Estimated by a model fitted to DFT

zinc-blende GaAs, extra, interstitial Co atom next to interstitial H / surrogate HSE06 / binding energy with pair and constituents neutral: 1.75 eV
α-Al2O3, interstitial Ni atom with one Y atom in place of a host Al atom as its nearest neighbour / surrogate HSE06 (remark: shallow levels aren't counted) / transition level above valence band (0/-1): 7.52 eV
monoclinic ZrO2, complex of Be on the Zr sublattice and Ge occupying one Zr site at nearest-neighbour separation / surrogate HSE06 / energy released by the reaction Be_Zr(-2) + Ge_Zr(-2) → Be_Zr–Ge_Zr(-4): -0.17 eV
wurtzite AlN in P63mc, Na at an interstitial site and Be on the Al sublattice on neighbouring sites / ML-predicted HSE06 / neutral-state association energy: 5.7 eV
BN, Cr in interstitial configuration, q = 0, zinc-blende / ML-predicted HSE06 / rate-limiting migration barrier: 2.05 eV
quartz (silica) in #154, sodium replacing silicon adjacent to vanadium at an interstitial site / ML-estimated HSE06 (remark: shallow levels aren't counted) / (+/2+) double donor level below the conduction band: 7.29 eV
baddeleyite-type HfO2, Si on Hf's site next to interstitial Cr / ML-estimated HSE06 / binding energy (positive if they attract) (between neutral defects): 1.42 eV
SiC in F-43m, Na migration by the vacancy mechanism, 3C, on Si's site, paired with a vacancy of Si, charge +1 / surrogate r2SCAN / migration barrier: 5.34 eV
silicon, Be substituting for Si paired with Zn on the Si site / ML-predicted HSE06 / complex binding energy for total charge -1: 1.3 eV
wurtzite GaN in P63mc, Nb_Ga-Li_i pair / ML-predicted HSE06 (remark: shallow levels aren't counted) / +3/+2 charge-state transition energy above the VBM: 1.61 eV
crystalline InGaZnO4, with Ga and Zn ordered in rows, S-on-O substitution in the first coordination shell of Ca on the In sublattice / estimated HSE06 / fixed-charge binding energy for Ca_In(-1) + S_O(+2) → Ca_In–S_O(+1): 0.98 eV
alpha-quartz GeO2, V_Ge vacancy paired with a missing germanium atom / surrogate HSE06 / fixed-charge binding energy for v_Ge(-2) + v_Ge(0) → v_Ge–v_Ge(-2): 2.3 eV
HfZrO4 in Pc, substitutional Si on the Hf sublattice beside substitutional Li on the Hf sublattice, an ordered alloy / ML-estimated HSE06 / energy released by the reaction Li_Hf(-3) + Si_Hf(0) → Li_Hf–Si_Hf(-3): 0.82 eV